Estimated by a model fitted to DFT

Calculations on oxygen diffusing interstitially in diamond-cubic C [#227] (charge state +2) with ML-estimated r2SCAN meta-GGA yield a migration barrier of 3.98 eV.
With estimated HSE06 hybrid DFT, we obtain for a complex of a carbon interstitial defect and a sulfur atom occupying an oxygen lattice site in alpha-quartz SiO2 [#154] a binding energy E_b (isolated defects minus complex) for S_O (q = 0) + C_i (q = +2) ⇌ (S_O-C_i) (q = +2) of 1.25 eV.
With ML-predicted HSE06 hybrid DFT, we obtain for a complex of a phosphorus atom occupying a hafnium lattice site and a calcium atom occupying a zirconium lattice site in ordered Hf0.5Zr0.5O2 [#7] (an ordered alloy) a binding energy E_b (isolated defects minus complex) for Ca_Zr (q = 0) + P_Hf (q = +1) ⇌ (Ca_Zr-P_Hf) (q = +1) of 0.99 eV.
With ML-predicted r2SCAN meta-GGA, we obtain for molybdenum diffusing interstitially in orthorhombic Si2N2O [#36] (charge state 0) a migration barrier of 0.8 eV.
Calculations on a complex of a zinc atom occupying a gallium lattice site and a scandium atom occupying a gallium lattice site in β-Ga2O3 with ML-estimated HSE06 hybrid DFT (remark: shallow levels aren't counted) yield a transition level ε(+/0) measured from the VBM of 0.65 eV.
Calculations on a complex of an indium atom occupying a zirconium lattice site and a carbon atom occupying an oxygen lattice site in monoclinic ZrO2 with surrogate HSE06 hybrid DFT yield a binding energy E_b (isolated defects minus complex) for C_O (q = +2) + In_Zr (q = -1) ⇌ (C_O-In_Zr) (q = +1) of 1.04 eV.
With ML-predicted HSE06 hybrid DFT, we obtain for a complex of a potassium interstitial defect and a titanium atom occupying an aluminum lattice site in wurtzite AlN (remark: shallow levels aren't counted) a transition level ε(+/0) measured from the VBM of 4.14 eV.
With ML-estimated HSE06 hybrid DFT, we obtain for a complex of a zinc atom occupying a gallium lattice site and a strontium atom occupying a gallium lattice site in zinc blende GaSb a binding energy E_b (isolated defects minus complex) for neutral defects of 0.07 eV.
With ML-HSE06 hybrid DFT, we obtain for a complex of an indium atom occupying a hafnium lattice site and a carbon atom occupying an oxygen lattice site in ferroelectric orthorhombic HfO2 (remark: shallow levels aren't counted) a transition level ε(5+/3+) measured from the VBM of 2.56 eV.
With estimated HSE06 hybrid DFT, we obtain for a complex of a copper atom occupying a gallium lattice site and an aluminum atom occupying a gallium lattice site in zinc blende GaAs (remark: shallow levels aren't counted) a transition level ε(-/2-) measured from the VBM of 0.51 eV.
Calculations on a complex of a fluorine interstitial defect and a carbon atom occupying a molybdenum lattice site in 2H-MoS2 [#194] with ML-estimated HSE06 hybrid DFT yield a binding energy E_b (isolated defects minus complex) for C_Mo (q = 0) + F_i (q = -1) + h⁺ ⇌ (C_Mo-F_i) (q = 0) of 0.67 eV.
Calculations on a complex of the oxygen self-interstitial and an arsenic atom occupying an aluminum lattice site in α-Al2O3 with estimated HSE06 hybrid DFT yield a binding energy E_b (isolated defects minus complex) for Fermi level in the middle of the gap of 2.22 eV.
With ML-r2SCAN meta-GGA, we obtain for V_Zr-mediated Pt_Zr diffusion in rock salt ZrN [#225] a migration barrier of 3.74 eV.
With ML-HSE06 hybrid DFT, we obtain for Li on Ga's site next to interstitial Na in wurtzite GaN [P63mc] (remark: shallow levels aren't counted) a transition level ε(+/0) measured from the VBM of 0.1 eV.
With estimated HSE06 hybrid DFT, we obtain for S on O's site next to interstitial H in alpha-SnO [P4/nmm] a binding energy E_b (isolated defects minus complex) for neutral defects of 0.15 eV.
Calculations on a complex of a lithium interstitial defect and a hydrogen interstitial defect in zinc blende Si0.5Ge0.5 (an ordered alloy) with estimated HSE06 hybrid DFT yield a binding energy E_b (isolated defects minus complex) for Fermi level at the valence band maximum of -0.19 eV.
Calculations on Ag on Si's site next to N on Si's site in diamond cubic Si [Fd-3m] with ML-predicted HSE06 hybrid DFT yield a binding energy E_b (isolated defects minus complex) for Ag_Si (q = -1) + N_Si (q = 0) ⇌ (Ag_Si-N_Si) (q = -1) of 2 eV.
Calculations on a complex of a molybdenum atom occupying a calcium lattice site and a chlorine atom occupying a fluorine lattice site in α-CaF2 with ML-HSE06 hybrid DFT yield a binding energy E_b (isolated defects minus complex) for Cl_F (q = 0) + Mo_Ca (q = -1) ⇌ (Cl_F-Mo_Ca) (q = -1) of 0.94 eV.
With ML-HSE06 hybrid DFT, we obtain for a complex of a nickel interstitial defect and a tin atom occupying an indium lattice site in cubic In2O3 a binding energy E_b (isolated defects minus complex) for Fermi level in the middle of the gap of -0.85 eV.
Calculations on La migration by the interstitial mechanism in Y3Al5O12 [Ia-3d] (garnet, charge +3) with estimated r2SCAN meta-GGA yield a migration barrier of 1.54 eV.
With ML-HSE06 hybrid DFT, we obtain for Ga on Zn's site next to Sc on Ga's site in InGaZnO4 [P2/m] (an ordered alloy) a binding energy E_b (isolated defects minus complex) for Ga_Zn (q = +1) + Sc_Ga (q = 0) ⇌ (Ga_Zn-Sc_Ga) (q = +1) of 0.04 eV.
With surrogate r2SCAN meta-GGA, we obtain for copper diffusing interstitially in 3C-SiC [#216] (charge state +2) a migration barrier of 1.92 eV.
Calculations on a complex of a carbon atom occupying an oxygen lattice site and an aluminum atom occupying a germanium lattice site in alpha-quartz GeO2 with estimated HSE06 hybrid DFT yield a binding energy E_b (isolated defects minus complex) for Al_Ge (q = -1) + C_O (q = +1) ⇌ (Al_Ge-C_O) (q = 0) of 1.39 eV.
Calculations on a complex of a carbon interstitial defect and a substitutional indium atom in α-Ge with surrogate HSE06 hybrid DFT yield a binding energy E_b (isolated defects minus complex) for Fermi level in the middle of the gap of 0.55 eV.
Calculations on a complex of a potassium interstitial defect and an yttrium atom occupying an indium lattice site in ZB InP with ML-estimated HSE06 hybrid DFT yield a binding energy E_b (isolated defects minus complex) for Fermi level at the valence band maximum of 0.06 eV.
With estimated r2SCAN meta-GGA, we obtain for Se migration by the vacancy mechanism in Si3N4 [P63/m] (β-phase, on N's site, paired with a vacancy of N, charge +2) a migration barrier of 5.05 eV.
Calculations on a complex of a titanium atom occupying a copper lattice site and an iron atom occupying a copper lattice site in cuprite (Cu2O) with ML-predicted HSE06 hybrid DFT (remark: shallow levels aren't counted) yield a transition level ε(+/0) measured from the VBM of 1.46 eV.
Calculations on Cu on Zn's site next to interstitial C in wurtzite ZnO [P63mc] with estimated HSE06 hybrid DFT yield a binding energy E_b (isolated defects minus complex) for Fermi level at the valence band maximum of 0.51 eV.
With estimated HSE06 hybrid DFT, we obtain for a complex of an oxygen-site vacancy and a chlorine atom occupying an oxygen lattice site in wurtzite BeO (remark: shallow levels aren't counted) a transition level ε(-/3-) measured from the VBM of 8.41 eV.
Calculations on a complex of a zirconium-site vacancy and a gallium atom occupying a silicon lattice site in ZrSiO4 [#141] with estimated HSE06 hybrid DFT yield a binding energy E_b (isolated defects minus complex) for Ga_Si (q = -1) + V_Zr (q = +1) ⇌ (Ga_Si-V_Zr) (q = 0) of 0.85 eV.
With estimated HSE06 hybrid DFT, we obtain for a complex of a fluorine interstitial defect and a scandium atom occupying a boron lattice site in hexagonal BN a binding energy E_b (isolated defects minus complex) for Fermi level at the conduction band minimum of 1.05 eV.
Calculations on a complex of a scandium atom occupying an aluminum lattice site and a potassium atom occupying an aluminum lattice site in cubic AlAs with ML-HSE06 hybrid DFT (remark: shallow levels aren't counted) yield a transition level ε(2+/0) measured from the VBM of 0.17 eV.